ML estimates for possibly hypothetical materials (not first-principles results):

ML-DFT-r2SCAN gives AgBi2I7 (I41md) an optical dielectric constant calculated with r2SCAN of 6.3. ML-DFT-r2SCAN gives intermetallic Sr$_{2}$Y$_{22}$In$_{3}$Ag$_{9}$ (P3m1) a rigidity modulus of 24 GPa. ML-DFT-r2SCAN predicts that La in Pt at 550 K has a ΔG$_{seg}$ at grain boundaries of -1.4 eV. ML-r²SCAN+rVV10 with HSE06 band edges gives the Gd$_{2}$BiO$_{2}$(001) (I4/mmm)/V$_{2}$MoO$_{8}$(010) (Cmm2) interface (remark: this method failed a lab check; 4f levels left out) a Schottky barrier to the conduction band of -0.3 eV. ML-r²SCAN+D4 predicts that C$_{2}$O (Cmcm) has a B$_{0}$ of 78 GPa. ML-r²SCAN with HSE06 band edges predicts that the LaRu$_{2}$/AlN(10$\bar{1}$0) interface (remark: this method failed a lab check) has a Schottky barrier to the conduction band of 2.9 eV. ML-r²SCAN+rVV10 with HSE06 band edges gives the WSi$_{2}$(001) (I4/mmm)/CeO$_{2}$(110) (Fm$\bar{3}$m) interface (remark: this method failed a lab check) a Schottky barrier to the conduction band of 0.7 eV. an ML model of a dielectric-dependent hybrid + SOC predicts that the β-(Al$_{0.625}$Ga$_{0.375}$)$_{2}$O$_{3}$/β-Al$_{1.25}$In$_{0.5}$Ga$_{0.25}$O$_{3}$ heterojunction (substrate: β-AlGaO$_{3}$(010)) (remark: this method failed a lab check) has a VBM of β-Al$_{1.25}$Ga$_{0.75}$O$_{3}$ relative to β-Al$_{1.25}$In$_{0.5}$Ga$_{0.25}$O$_{3}$ of 0.0 eV. ML-DFT-r2SCAN gives Ti5Si3 on O-terminated diamond(110) an interface energy of -3.7 J/m². ML-r²SCAN+rVV10 predicts that Si$_{0.718}$C$_{0.154}$N$_{0.128}$:H glass (22 at.% H, mass density 2.375 g cm⁻³) (remark: a learned potential made the glass) has a modulus of elasticity of 125 GPa. ML-r²SCAN+U gives the indium molybdenum nitride In$_{4}$Mo$_{3}$N$_{12}$ (Pnma) a CBM effective mass of 1.6 m0. ML-HSE06 on a learned potential's paths gives O diffusion via vacancies in titanium cobalt oxide Ti$_{2}$CoO$_{4}$ (Pnma) (ion charge: -2, path: the easiest) a migration barrier of 0.9 eV. ML-r²SCAN and r²SCAN+rVV10 predicts that Ca(H2AsO2)2 (C2/c) has a total (electronic + ionic) dielectric constant of 5.3. ML-r²SCAN with HSE06 band edges gives K on Sr's site in Sr2CaTeO6 (Fm-3m) (remark: further charges may be stable) a (0/-1) CTL above the VBM of 1.0 eV. ML-DFT-r2SCAN gives glassy Fe-Al-C (45 at.% Al and 6 at.% C, balance Fe) (remark: a learned potential made the glass; the modulus is about 15% above a fully relaxed glass's) a modulus of elasticity of 137 GPa. ML-DFT-r2SCAN predicts that paired C-on-Lu and Lu-on-C antisites in C$_{4}$Lu$_{6}$O$_{17}$ (P2/c) (charge: 0) has a site-exchange energy for two neighboring atoms of 5.4 eV. ML-r²SCAN+rVV10 gives the Al(111)/α-In$_{2}$Se$_{3}$ monolayer (tetrahedral In down) junction a W$_{ad}$ (unrelaxed) of 0.3 J/m². ML-r²SCAN with HSE06 band edges predicts that a Mg dopant on a Sc site (MgSc) in ScTaO$_{4}$ (scandium tantalate) (P2/c) (remark: further charges may be stable) has a (0/-1) CTL above the VBM of 1.0 eV. ML-DFT-HSE06 gives the calcium manganese fluoride CaMnF$_{6}$ (C2/m) an estimated electronic band gap of 5.3 eV. ML-r²SCAN+rVV10 with HSE06 band edges predicts that the RuO$_{2}$(110)/BiOBr monolayer junction (remark: this method failed a lab check) has a Schottky barrier to the conduction band of 0.3 eV. ML-DFT-r2SCAN gives a neutral Si vacancy defect (VSi) in yttrium platinum silicide YPtSi (P2$_{1}$3) (Si-rich) a formation energy of 2.8 eV. ML-DFT-HSE06 predicts that the (001) facet of Nb$_{2}$O$_{5}$ (niobium pentoxide) (C2) (from the bulk band edges) has an ionization potential (IP) of 9.5 eV. ML-r²SCAN+rVV10 gives Ca$_{2}$AsI(10$\bar{1}$4) (R$\bar{3}$m) with a RbF(100) (Fm$\bar{3}$m) overlayer (remark: this method failed a lab check) an ideal work of separation (W$_{sep}$) of 0.5 J/m². ML-r²SCAN+rVV10 gives a bilayer of BaPSe$_{3}$ (remark: this method failed a lab check) a work of adhesion (W$_{ad}$) of 0.25 J/m². ML-r²SCAN with HSE06 band edges predicts that the Yb$_{3}$Si$_{5}$/GaN(0001) interface (remark: this method failed a lab check) has a Schottky barrier to the conduction band of 0.9 eV. ML-r²SCAN+rVV10 predicts that amorphous Mg94Hf6 oxide (remark: a learned potential made the glass) has a gravimetric density of 3.5 g/cm3. ML-r²SCAN with HSE06 band edges predicts that the TaNi$_{3}$/ZnO(0001) interface (remark: this method failed a lab check) has a Schottky barrier to the conduction band of -0.7 eV. ML-DFT-r2SCAN predicts that intermetallic Y$_{4}$Pd$_{3}$Al (010) (Pmm2) has a work function φ of 3.3 eV. ML-DFT-r2SCAN gives the mercury magnesium oxide HgMg$_{4}$O$_{5}$ (C2/m) a ΔE$_{f}$ of -2.4 eV/atom. ML-r²SCAN+rVV10 with HSE06 band edges gives Fm-3m Pd(111) on I-42d AgGaS2(110) (remark: this method failed a lab check) a Schottky barrier to the conduction band of 0.8 eV. ML-DFT-r2SCAN gives the potassium molybdenum selenide K$_{2}$Mo$_{2}$Se$_{7}$ (P$\bar{1}$) a high-frequency dielectric constant of 7.8. ML-DFT-r2SCAN gives AlNdO$_{6}$Te (10$\bar{1}$2) (P$\bar{3}$1c) (from the bulk band edges) (remark: 4f levels left out) an ionization potential (IP) of 7.7 eV.